Calculated results with some random noise added

{"formula": "monoclinic HfO2", "case": "S in place of one O atom paired with Ti substituting for Hf", "xc": "approximate HSE06", "(+4/+2) level measured from the valence band maximum [eV]": 2.18}